A fitted model's guesses

compound & space group & system & functional & remark & result \\
\hline
film of FeNb on a-HfO2, with 4.5 O/nm² at the interface & - & - & ML-r2SCAN & a learned potential made the glass & unrelaxed work of separation 3.3 J/m² \\
amorphous Al48Hf39Bi13 oxynitride with 28% N & - & - & ML-r2SCAN+rVV10 & a learned potential made the glass & formation energy -2.7 eV/atom \\
PbBi2S4(001) [Pnma]/NbN(10-11) [P-6m2] interface & - & - & ML-r2SCAN+rVV10 & this method failed a lab check & work of separation 2.8 J/m² \\
(001) Cd2Si2AsP3 surface & C2 & from the bulk band edges & ML-r2SCAN & - & ionization energy 4.9 eV \\
RhAsTe & P213 & - & ML-r2SCAN & - & hole mass 0.30 m_e \\
PdS2 monolayer on an Ag(111) electrode & - & - & ML-r2SCAN+rVV10 & - & unrelaxed work of separation 0.8 J/m² \\
LaPr2Be2H13 & P41212 & - & ML-r2SCAN & 4f levels left out & predicted band gap 2.5 eV \\
MgZn2Se3 & Cc & point defect Li(Zn), growth conditions giving the lowest defect formation energy & ML-r2SCAN with HSE06 band edges & further charges may be stable & formation energy with Fermi level in mid gap 0.1 eV \\
KZnAlSe3 & Cc & - & ML-TASK & - & predicted band gap 4.0 eV \\
amorphous SiO2/HfO2 interface modified by an oxide layer of 75 at.% B and 25 at.% Dy on a cation basis & - & - & ML-r2SCAN & a learned potential made the glass; this method failed a lab check; the HfO2 is largely crystalline & threshold shift -0.23 V \\
(011) GdZrO4 surface & P21/c & - & ML-r2SCAN & - & surface energy 1.0 J/m2 \\
Co3SBr4Cl3 & P3 & - & ML-r2SCAN+U+rVV10 & - & mean electron mass 11 m_e \\